Co(0001) bonded to Si-terminated Mo5Si3(110) | ML-r²SCAN+rVV10 (remark: this method failed a lab check) | work of adhesion (at most twice the metal's surface energy) 3.6 J/m²